Estimates, from a fitted model

Columns: ML-estimated electrical resistivity ρ [μΩ·cm]; ML-estimated volume per atom [Å³]
BaMnSi | 328 26
Mn0.145Ti0.89Zr0.11Se2 | 418 22
GdGe₆W₁₂ | 139 16.0
Ge₇Ru₃ | 111 15.7
LaBi₂ | 69 32
Hf2CI | 38.4 18.6
BaNbS₃ | 259 23
Y6N5 | 57 15.7
ScHgGe | 76 19.8
Cr₃P₄ | 233 13.1
Y₄InRh | 131 26
GdPd2B2C (I4/mmm) | 104 12.7
SbAsSe | 143 25
Ba₆YbNi₂Bi₄Sb₆ | 161 33
Ti₂CSe | 55 13.4
Ta₀.₇₈Mo₀.₂₂ | 20.3 17.5
BaIn₃ | 62 31
ScMoC₂ | 80 11.2
Er₃Mg₄Ir₁₁ | 71 16.8
Ti₂Cu₆P₅ | 65 13.8
Ca3Ta3Sn13Ir4W6 | 148 20
HfAsS | 168 18.3
GdAl₁.₃Si₀.₇ | 73 20
La₂Cd | 95 33